{"formula": "Mg2AlIn2S2N3", "sg": "Imm2, No. 44", "case": "temperature: 300", "xc": "ML-r²SCAN+rVV10", "isotopically pure average lattice thermal conductivity at 300 K (r2SCAN, BTE) [W/m·K]": 25}
{"formula": "MgZnSi2P4", "sg": "I-4", "case": "Mg vacancy", "xc": "ML-DD-RSH-CAM", "remark": "further charges may be stable", "acceptor ionization energy (0/−) [eV]": 0.7}
{"formula": "La3GeS4", "sg": "Cmmm, No. 65", "xc": "ML-r²SCAN+rVV10", "ΔEf [eV atom⁻¹]": -2.0}
{"formula": "U2Cd3Ag6Te3S17", "sg": "Fdd2, No. 43", "xc": "ML-r2SCAN", "ΔEf [eV atom⁻¹]": -0.5}
{"formula": "Ge2P2Se6", "sg": "P21/c, No. 14", "xc": "ML-r²SCAN+D4", "G-modulus [GPa]": 12}
{"formula": "amorphous ScLaO3 deposited on GaN", "xc": "ML-r²SCAN with hybrid band edges", "remark": "a learned potential made the glass; this method failed a lab check", "conduction band discontinuity ΔEc (positive if higher in the insulator) [eV]": 1.7}
{"formula": "C2/m As2Te3(001)/R-3c Al2O3(01-12) heterostructure", "xc": "ML-r²SCAN+rVV10 with HSE06 band edges", "valence band discontinuity ΔEv (positive if higher in the film) [eV]": 3.2}
{"formula": "WCr11Si24", "sg": "F222, No. 22", "xc": "ML-r²SCAN+rVV10", "K0 [GPa]": 216}
{"formula": "NaBa3SbS6", "sg": "C2, No. 5", "xc": "ML-r²SCAN+rVV10", "predicted band gap [eV]": 1.7}
{"formula": "C12H16N6O20Zn", "sg": "P-1, No. 2", "xc": "ML-HSE06", "predicted band gap [eV]": 3.3}
{"formula": "Ba2PtHfO6", "sg": "Fm-3m, No. 225", "xc": "ML-r2SCAN", "high-frequency dielectric constant ε∞ (r2SCAN)": 5.4}
{"formula": "Be(0001)/diamond-type C(110)", "xc": "ML-r²SCAN+rVV10 with HSE06 band edges", "electron Schottky barrier [eV]": 4.1}
{"formula": "TeS4O14", "sg": "P21/c, No. 14", "case": "V_{O}^{0} center, O-rich", "xc": "ML-r²SCAN+rVV10", "E_form [eV]": 1.7}
{"formula": "Zr15In3Sb4As2", "sg": "Fmmm, No. 69", "xc": "ML-r²SCAN+rVV10", "G-modulus [GPa]": 63}
{"formula": "Cs2SrThO4 (10-1) surface", "sg": "P2/m, No. 10", "xc": "ML-r2SCAN", "valence band maximum below the vacuum level [eV]": 2.9}
{"formula": "Cmcm SnSe(010) on I4/mcm TlInSe2(211)", "xc": "ML-r²SCAN+rVV10", "remark": "this method failed a lab check", "separation work [J/m^2]": 0.4}
{"formula": "LuVPd6", "sg": "P4/mmm, No. 123", "xc": "ML-r2SCAN", "K0 [GPa]": 167}
{"formula": "GeIrSe", "sg": "Pbca", "case": "(010) surface, from the bulk band edges", "xc": "ML-r²SCAN+rVV10", "valence band maximum below the vacuum level [eV]": 5.6}
{"formula": "β-In0.5Ga1.5O3/β-Al0.25Ga1.75O3 on β-Ga2O3(010)", "xc": "an ML model of a dielectric-dependent hybrid + SOC", "remark": "this method failed a lab check", "valence band discontinuity ΔEv (positive if higher in the first layer) [eV]": 0.0}
{"formula": "AlAs0.875P0.125/Si0.875Ge0.125 on Ge(110)", "xc": "ML-HSE06 + SOC", "remark": "this method failed a lab check", "valence band discontinuity ΔEv (positive if higher in the first layer) [eV]": -0.6}
{"formula": "AlSiAs", "sg": "R3m, No. 160", "xc": "ML-r²SCAN and r²SCAN+rVV10", "electronic dielectric constant": 10}
{"formula": "Sc3AlCo", "sg": "Pm-3m, No. 221", "xc": "ML-r2SCAN", "resistivity ρ at 300 K [μΩ cm]": 56}
{"formula": "ordered ZnSe0.875S0.125", "sg": "F-43m, No. 216", "case": "Al_{Zn} center", "xc": "ML-HSE06", "remark": "further charges may be stable", "ε(+/0) − Ev [eV]": 2.5}
{"formula": "RbAg2PTe3 (11-1) surface", "sg": "C2/m, No. 12", "xc": "ML-r²SCAN+rVV10", "surface energy [J/m^2]": 0.3}